Rough figures, taken from calculations and perturbed at random.

With approximate HSE06, the E<sub>bind</sub> for E<sub>F</sub> = E<sub>v</sub> + E<sub>g</sub>/2 (isolated defects minus complex) for In on Zn's site next to N on O's site in wurtzite ZnO (P63mc) is 1.10 eV.
At the approximate HSE06 level, the E<sub>bind</sub> for neutral defects (isolated defects minus complex) for Be on B's site next to Mg on B's site in h-BN (P63/mmc) (remark: Be_B–Mg_B(0) has rearranged away from the named sites) is 1.99 eV.
The approximate r²SCAN (VASP, relaxed, force limit: 0.04, spin orbit: False) number for the ΔSBH for electrons of Sn substituting for Si in atomic layer 1 of the interface between amorphous Ti<sub>0.50</sub>Si<sub>0.50</sub> and Si (site 1, coordinated by 3 Ti and 3 Si, sample 7) is about 0.0 eV.
Within the approximate HSE06 approximation, the highest solute-jump saddle-point energy E<sub>sp</sub> for migration of the Sn<sub>Mg</sub>–V<sub>Mg</sub> pair in rock-salt MgO (Fm-3m, cubic, net charge 0) takes the value 2.94 eV.
Question: For Im-3m Cs(100) on P21/c Pb2O3(10-1) (remark: this method failed a lab check: work of separation), what is the separation work in approximate r²SCAN+rVV10? Answer: 1.56 J m-2.
For the zinc oxide (11-20)/RbAgO(101) heterojunction, approximate r²SCAN+rVV10 with HSE06 band edges gives the conduction band lineup (ZnO measured from RbAgO) as about -1.7 eV.
